formula; symmetry; system; theory; remark; result
a-Ge-Te-Ga-Se (26 at.% Te, 17 at.% Ga and 17 at.% Se, balance Ge); -; -; ML-r2SCAN+rVV10; a learned potential made the glass; formation energy -0.11 eV/atom
Sr2N2Te; C2/m; -; ML-r2SCAN+rVV10; -; hole mass 2.12 m_e
Rh3Zn on an a-SiO2 substrate; -; -; ML-DFT-r2SCAN; a learned potential made the glass; unrelaxed work of separation 0.51 J/m²
RbK2YF6; P21/c; -; ML-DFT-r2SCAN; -; hole mass 25.9 m_e
Ca4Zr3HfO12; P4/mmm; -; ML-DFT-r2SCAN; -; bulk modulus 161 GPa
SrPtSeO6; P312; -; ML-DFT-r2SCAN; without LO-TO splitting; highest zone-center phonon 688 cm⁻¹
LaHfSbO6; P2/c; -; ML-DFT-r2SCAN; -; electronic permittivity by r2SCAN 3.91
Mg3GaAlO6(10-17) slab; R3m; -; ML-DFT-r2SCAN; -; surface energy 1.47 J/m²
LaIr2Zn4(211) slab; P42/mnm; -; ML-DFT-r2SCAN; -; adsorption energy of H2O by r2SCAN -0.76 eV
Ti3Ba on an a-Al2O3 substrate; -; -; ML-DFT-r2SCAN; a learned potential made the glass; unrelaxed work of separation 2.24 J/m²
Sc3VFe5; R-3m; -; ML-DFT-r2SCAN; -; plasma frequency 3.01 eV
TlAuHfO5(210) slab; P4212; -; ML-DFT-r2SCAN; -; ionization energy 6.40 eV
CaSiO3; P-62m; (21-30) surface; ML-r2SCAN+U+rVV10; -; surface energy 1.12 J/m²
C5HBrClN3S; P21/c; -; ML-r2SCAN+rVV10; -; hole mass 4.8 m_e
Li3Hg5Bi; P-62m; -; ML-DFT-PBEsol; -; shear modulus 9.6 GPa
La3Zn2Al3; C2; -; ML-DFT-r2SCAN; -; bulk modulus 56 GPa
NaPuH2Br8; P-1; -; ML-r2SCAN+rVV10, without spin-orbit coupling, over all directions; -; electron effective mass 15.5 electron masses
SnTiO4; P21212; -; ML-r2SCANh; -; electronic permittivity 4.93
Zn2Co6AuSi3; P-3m1; -; ML-DFT-r2SCAN; -; shear modulus 85 GPa
a-Si-Mg-P-O (cation ratio Si:Mg:P = 80:12:8); -; -; ML-r2SCAN+rVV10; a learned potential made the glass; formation energy -2.90 eV/atom
Ca2Ir2InHf3; Cm; -; ML-DFT-r2SCAN; -; shear modulus 36.4 GPa
Ca4MgFe2O6S2; P-4m2; -; ML-DFT-r2SCAN; without LO-TO splitting; highest zone-center phonon 657 cm⁻¹
4H-SiC(0001) contacted by PdSn3; -; -; ML-r2SCAN with HSE06 band edges; this method failed a lab check; electron barrier 1.45 eV
SrCrTeO6; C2; -; ML-DFT-r2SCAN; -; predicted band gap 0.91 eV
a-Hf-Y-P-O (cation ratio Hf:Y:P = 87:10:3); -; -; ML-r2SCAN+rVV10; a learned potential made the glass; formation energy -3.72 eV/atom
MgCoVO4; P41; -; ML-r2SCAN+U; -; predicted band gap 1.28 eV
TmFe3Si2; Immm; -; ML-DFT-r2SCAN; without LO-TO splitting; highest zone-center phonon 400 cm⁻¹
CuGa2Te4; Fd-3m; neutral Vac_Cu, Cu-rich; ML-DFT-r2SCAN; -; formation energy 0.68 eV
a-S-Ga-Ge (14 at.% Ga and 12 at.% Ge, balance S); -; -; an ML model of a learned potential; -; density 2.53 g/cm³
Ba0.5Sr0.5TiO3/Ba0.5Sr0.5Sn0.25Ti0.75O3 on Ba0.5Sr0.5Sn0.25Ge0.75O3(001); -; -; an ML model of a dielectric-dependent hybrid + spin-orbit coupling; this method failed a lab check; hole barrier from the first layer into the second 0.31 eV
LaBe60Zn3Pd8(20-21) slab; P-6m2; -; ML-DFT-r2SCAN; -; surface energy 2.04 J/m²
a-Si29.6Al6.9O51.4N12.1; -; -; ML-r2SCAN+rVV10; a learned potential made the glass; formation energy -2.56 eV/atom